At the ML-DFT-r2SCAN level, the (010) surface plane of monoclinic KLaO2 (space group C2/c) shows an ionization energy of 3.4 eV.
At the ML-DFT-r2SCAN level, the (20-1) surface plane of monoclinic GaO3Sc (space group C2/c) shows an ionization energy of 7.1 eV.
At the ML-DFT-r2SCAN level, the (102) surface plane of tetragonal ordered BaHf0.75Ti0.25O3 (space group P4/mmm) shows an ionization energy of 5.2 eV.
At the ML-r²SCAN+rVV10 level, the (0001) surface plane of hexagonal O3SbSc (space group P6322) shows an ionization energy of 5.6 eV.